These notes report only estimates from a machine-learned model of what the named methods would give, not calculations or measurements. Some random noise has been added.

ML-HSE06 pair binding energy (energy of the isolated neutral defects minus that of the neutral pair) for the 1NN complex of a single O vacancy with a single Si atom replacing O in La2O3 (P-3m1): 2.7 eV.
The ML-r2SCAN+rVV10 value of the separation energy per unit area (after relaxation, impurity kept on the side that minimizes the energy) for the Rh(111)-on-HfO2(001) (tetragonal zirconia structure) interface carrying F at an areal density of 6.5 nm^-2 (remark: this method failed a lab check: a work of adhesion's change between two substrates) is 2.12 J/m2.
With exchange and correlation described by ML-HSE06, the pairwise binding energy for the La_Ti substitutional defect adjacent to the Ru-on-Ti substitution in anatase TiO2 (remark: all defects neutral) is 0.6 eV.
The table lists the ML-HSE06 interstitial trapping energy for a cluster of two Ga substituted next to a vacancy in Ge after capturing Nb at an interstitial site (remark: all defects neutral) as 2.82 eV.
For substitutional Ga on the Si site at the plane of contact between Ca and Si(001) (remark: an idealized interface), we find the ML-r2SCAN segregation energy (minimum dopant energy over interface sites minus its energy within the semiconductor) to be -1.25 eV.
The ML-r2SCAN result for the interfacial dopant segregation energy of Sn at a site normally held by Si at the NbIr/SiGe(001) interface (remark: an idealized interface) is -0.3 eV.
Using ML-r2SCAN+rVV10, we find that the work of separation for the Ir(111)/MoB2(01-12) (rhombohedral MoB2 structure) stack with Cl at a dose of 2.3e14 cm^-2 between the layers (remark: this method has passed no lab check, and failed one on pairs that react) is 2.1 J/m2.
The entry for Zn at an interstitial site paired with an interstitial Li atom at nearest-neighbour distance in WSe2 (P63/mmc) records the ML-HSE06 pair binding strength (energy by which the neutral pair lies below its separate neutral constituents) as about 1.12 eV.
